About these data: all values are estimated by a machine-learned model of the named method and are neither calculated nor measured. Some random noise has been added.

The ML-estimated r²SCAN+rVV10 functional places the work of separation (relaxed, with the impurity staying on whichever surface gives the lower energy) for a film of Ga(010) on Nb2O5(111) with an amount of F equivalent to 1.50 ML at the interface (remark: this method failed a lab check: a work of adhesion's change between two substrates) at 1.1 J m⁻².
At the ML-estimated r²SCAN+rVV10 level, the relaxed film-substrate work of separation for a film of Pb(001) on Sn-terminated Zr2SnC(0001) with H at a coverage of 0.91 ML at the interface (remark: this method has passed no lab check, and failed one on pairs that react) is 0.4 J m⁻².
For an overlayer of Pb(111) on MgO(110) with an amount of C equivalent to 3/4 ML at the buried interface (remark: this method failed a lab check: a work of adhesion's change between two substrates), the ML-estimated r²SCAN+rVV10 work of separation (relaxed, with the impurity staying on whichever surface gives the lower energy) is 0.2 J m⁻².
Within ML-estimated r²SCAN, the relaxed separation work for Ag(111)/C-terminated WC(0001) with 11.7 atoms of H per square nanometre between film and substrate (remark: not checked against measurements) comes to about 0.3 J m⁻².
Checked the ML-estimated r²SCAN impurity-modified work of separation for the Re(0001)/tetragonal zirconia-structured HfO2(101) interface with H impurities at 6.7e14 cm⁻² (remark: not checked against measurements) and got 0.5 J m⁻².
